Estimated by a model fitted to DFT

ML-estimated HSE06 predicts that S on O's site next to Sc on Hf's site in polar orthorhombic HfO2 in Pca21 (remark: shallow levels aren't counted) has a ε(+5/+3) above the valence band maximum of 1.18 eV.